Estimates from a network trained on simulations for known or invented materials (not simulated directly)

Calculations on InP2O2N3 [P21/c] with ML-r2SCAN yield a ΔHf of -1.15 eV atom⁻¹.

Calculations on Sr8MgPd2 [C2/m] with ML-r2SCAN yield a ΔHf of -0.21 eV atom⁻¹.

Calculations on La2BeTiO6 [R3] with ML-HSE06 yield a ΔHf of -3.32 eV atom⁻¹.

Calculations on Sc2Fe2Cu5O9 [P4/ncc] with ML-r2SCAN+U yield a ΔHf of -1.75 eV atom⁻¹.

Calculations on Er4Mg2Al3Cu6 [Immm] with ML-r2SCAN yield a ΔHf of -0.32 eV atom⁻¹.

With ML-r2SCAN+rVV10, we obtain for Mg2CdZnTe4 [I-4] a ΔHf of -0.77 eV atom⁻¹.

With ML-r2SCAN+rVV10, we obtain for KCaVS4 [P21/m] a ΔHf of -1.55 eV atom⁻¹.

With ML-r2SCAN, we obtain for Sr4La4HfSi7O26 [P-1] a ΔHf of -3.44 eV atom⁻¹.

With ML-r2SCAN, we obtain for Al2Cr3Co2Ag4S16 [P63/mmc] a ΔHf of -0.56 eV atom⁻¹.

Calculations on HfPd6Zn [P-31m] with ML-r2SCAN yield a ΔHf of -0.59 eV atom⁻¹.

With ML-vdW-DF3-opt2, we obtain for Sc3CoP2 [Pnma] a ΔHf of -1.25 eV atom⁻¹.

With ML-r2SCAN, we obtain for AgSbCr2O8 [P-3m1] a ΔHf of -1.51 eV atom⁻¹.